Read every value below as a machine-learned estimate of what the stated method would give, not as a calculation or measurement. Some random noise has been added.

The ML-r2SCAN functional places the segregation energy per atom (most stable interface position minus a position inside the semiconductor) for interstitial titanium at an interface site in the YRh5 (relaxed from COD 1523668)/Si(110) stack (remark: an idealized interface) at -2.9 eV.
Applied to Mo5Si3(101) (W5Si3 structure) covered first with an amount of nitrogen equivalent to 0.80 ML and then with Ag(111) (remark: this method has passed no lab check, and failed one on pairs that react), ML-r2SCAN+rVV10 gives the work of separation (relaxed, with the impurity staying on whichever surface gives the lower energy) as 1.3 J/m^2.
System: the Fe_i defect where YSb meets Si(100) (remark: an idealized interface); functional: ML-r2SCAN; interfacial dopant segregation energy: about -1.7 eV.
In this work, the binding energy (positive if they attract) (between neutral defects) for a vacancy of Zn next to La on Ga's site in InGaZnO4 (P2/m, an ordered alloy) at the ML-HSE06 level is 0.62 eV.
At the ML-r2SCAN+rVV10 level, the relaxed film-substrate work of separation for Pb(111) deposited over 3.6 nitrogen atoms per square nanometre on RuB2(110) (ruthenium diboride structure) (remark: this method has passed no lab check, and failed one on pairs that react) is 1.62 J/m^2.
According to ML-r2SCAN, the interfacial dopant segregation energy for one titanium atom in an interstitial position located at the Si(110)/ScIr boundary (remark: an idealized interface) equals -1.3 eV.
The ML-HSE06 value of the binding energy E<sub>b</sub> for neutral defects (positive if bound) for interstitial S next to interstitial Ti in wurtzite BeO (P63mc) is about 5.2 eV.
System: In(101) on N-terminated TaN(0001) (tungsten carbide structure) with 10.5 hydrogen atoms per square nanometre trapped beneath the film (remark: not checked against measurements); functional: ML-r2SCAN; interfacial work of separation: about 0.0 J/m^2.
The value we adopt for the ML-HSE06 binding energy (positive if they attract) (between neutral defects) of interstitial H next to interstitial Li in diamond cubic Si (Fd-3m) is 1.10 eV.
For reference, the ML-HSE06 neutral-state binding energy for antimony substituting for Se adjacent to a single niobium atom replacing Mo in 1L MoSe2 is about 0.4 eV.
With ML-r2SCAN+rVV10, the impurity-modified work of separation for the Pt(001)/RuO2(110) (rutile structure) stack with 4.1e14 atoms/cm² of nitrogen between the layers (remark: this method has passed no lab check, and failed one on pairs that react) is 2.0 J/m^2.
ML-r2SCAN best-site segregation energy for interstitial sulfur located at the SiGe(100)/Pt2Si boundary (remark: an idealized interface): -2.6 eV.
Next is the As_{Zn}–Clᵢ complex in zinc(II) oxide (ZnO), where ML-HSE06 puts the pair binding energy for neutral pair from neutral constituents (isolated defects minus complex) at 3.36 eV.
